Estimates, from a fitted model

# ML-estimated lattice part of the thermal conductivity [W/(m K)]; ML-estimated Debye temperature Θ_D [K]; ML-estimated thermal conductivity λ [W/(m K)]
Pb0.99Ta0.01S is 1.9, 187, 2.10
Ca0.686La0.294Sb12.08Os4 is 1.6, 264, 2.05
SiGeSe3 is 1.8, 184, 1.64
Bi2Mg2Sr is 4.0, 225, 3.82
Na2RbAs is 0.72, 221, 1.08
POs0.75Ru2.25 is 3.8, 324, 9.7
Tl2S0.92O0.08 is 0.71, 103, 0.66
tetragonal AgGaCd2Se4 (I-42m) is 1.6, 189, 1.32